# Values estimated by a neural network for materials that may not exist (not calculations)

| formula | space group | method | result |
|---|---|---|---|
| rhombohedral SnTa2O6 | R3m | ML-HSE06 | high-frequency dielectric constant 5.0 |
| PuSO4 | C2/c | ML-r²SCAN | high-frequency dielectric constant 4.3 |
| Mn2ScCr3Se8 | R-3m | ML-HSE06 | high-frequency dielectric constant 8 |
| orthorhombic KF·2H2O | Pmc2_1 | ML-r2SCAN and r2SCAN+rVV10 | high-frequency dielectric constant 2.0 |
| tetragonal BaNa2V4O12 | P4/nbm | ML-HSE06 | high-frequency dielectric constant 3.1 |
| monoclinic K4NaLi7As4 | Cm | ML-r²SCAN | high-frequency dielectric constant 5.7 |
| monoclinic Mg4Hf4O11 | Pm | ML-r²SCAN | high-frequency dielectric constant 5.1 |
| Tb7Cu3Te12 | P31m | ML-r2SCAN and r2SCAN+rVV10 | high-frequency dielectric constant 10 |
| monoclinic Tl2TeBr6 | P2_1/c | ML-HSE06 | high-frequency dielectric constant 5.0 |
| monoclinic VGe(CO4)2 | C2/c | ML-HSE06 | high-frequency dielectric constant 3.2 |
| orthorhombic GaFe3Ag4Br12Cl4 | Cmcm | ML-r2SCAN+U and HSE06 | high-frequency dielectric constant 4.1 |
| monoclinic Co2Ni4Sn3Pd3F24 | Cc | ML-HSE06 | high-frequency dielectric constant 2.9 |
| orthorhombic ScLa(FeN2)2 | Pbcn | ML-HSE06 | high-frequency dielectric constant 9 |
| Ba2YInTe5 | Cmc21 | ML-HSE06 | high-frequency dielectric constant 7.3 |
| tetragonal LiBeSiPN4 | I-4 | ML-r²SCAN | high-frequency dielectric constant ε∞ (r2SCAN) 4.2 |
| cubic radium nitrate | Pa-3 | ML-r²SCAN | high-frequency dielectric constant 2.5 |
| tetragonal CsBaSb | P4/nmm | ML-r²SCAN | high-frequency dielectric constant ε∞ (r2SCAN) 5.7 |
| monoclinic zinc diphosphate | C2/m | ML-HSE06 | high-frequency dielectric constant 2.9 |
| monoclinic RbEuPSe4 | P2_1/m | ML-HSE06 | high-frequency dielectric constant 4.8 |
| AuGe16F31 | P1 | ML-r²SCAN | high-frequency dielectric constant ε∞ (r2SCAN) 3.0 |
| Sr2Ca3Zn5Te4Se6 | Imm2 | ML-HSE06 | high-frequency dielectric constant 6.3 |
| monoclinic Cs2AgAl3Si3O12 | P2_1/c | ML-r²SCAN | high-frequency dielectric constant ε∞ (r2SCAN) 2.5 |
| rhombohedral ScAsS3 | R3m | ML-r²SCAN | high-frequency dielectric constant ε∞ (r2SCAN) 10 |
| YSi2N3 | P-31m | ML-r2SCANh | high-frequency dielectric constant 5.6 |
| trigonal Sr2MnTe3 | P-3m1 | ML-HSE06 | high-frequency dielectric constant 6.5 |
| monoclinic Hf16O31 | Cm | ML-PBEsol+U | high-frequency dielectric constant 4.9 |
| ZnSnLu2O6 | P1 | ML-r²SCAN | high-frequency dielectric constant 4.1 |
| Sr6HfO8 | Fm-3m | ML-PBEsol+U | high-frequency dielectric constant 3.5 |
| monoclinic Sr3MoO6 | P2_1/c | ML-HSE06 | high-frequency dielectric constant 4.0 |
| orthorhombic Ca8Al7Ga13O35 | Imm2 | ML-r²SCAN | high-frequency dielectric constant 3.5 |
| orthorhombic Na4BeBF9 | Fdd2 | ML-HSE06 | high-frequency dielectric constant 1.9 |
| monoclinic RbCa23BiZr3O32 | Cm | ML-HSE06 | high-frequency dielectric constant 3.3 |